Machine-learning estimates for real and hypothetical materials (not calculations):

Q: What does ML-r2SCAN+rVV10 give for 1L WS₂ on a CoSi₂(111) electrode?
A: The rigid work of separation is 0.4 J/m2.

Task: estimate the ML-r2SCAN+rVV10 result for Na₄Al₄O₄S₅ (I4/mmm).
Answer: formation energy -2.0 eV per atom

Task: estimate the ML-r²SCAN result for the Ba-Ag compound Ba₇Ag₃ (P-6m2).
Answer: modulus of elasticity in shear 6 GPa

Q: What does ML-r²SCAN give for HfZn3Ni (P21/m)?
A: The modulus of elasticity in shear is 44 GPa.

Q: What does ML-HSE06 with spin–orbit coupling give for In₀.₁₂₅Al₀.₈₇₅As₀.₂₅P₀.₇₅/InAlP (In content 6.25%) on GaAs(001) (remark: this method failed a lab check)?
A: The ΔE_v (In₀.₁₂₅Al₀.₈₇₅As₀.₂₅P₀.₇₅ relative to In₀.₀₆₂₅Al₀.₉₃₇₅P) is 0.1 eV.

Task: estimate the ML-r2SCAN with HSE06 band edges result for interstitial H in Bi3SbO7 (P-1) (in the growth that favours it most) (remark: further charges may be stable).
Answer: formation energy ΔE_f with the Fermi level at the center of the bandgap 0.3 eV

Task: estimate the ML model of the study of adsorption in HSE06 (starting from r2SCAN's structures) result for the (120) facet of Ir-Hf-Ga compound Ir₂HfGa (Amm2).
Answer: E_ad of H using HSE06 -0.9 eV

Task: estimate the ML-HSE06 with spin–orbit coupling result for In₀.₀₆₂₅Al₀.₄₃₇₅Ga₀.₅N/InGaN (In content 6.25%) on Mg₀.₃₇₅Zn₀.₆₂₅O(10−10) (remark: this method failed a lab check).
Answer: ΔE_c (In₀.₀₆₂₅Ga₀.₉₃₇₅N relative to In₀.₀₆₂₅Al₀.₄₃₇₅Ga₀.₅N) -0.4 eV